A fitted model's guesses.

When Al2O3 with a Rh3Ir overlayer is calculated with ML-r²SCAN (remark: a learned potential made the glass), the unrelaxed work of separation is 1.37 J/m².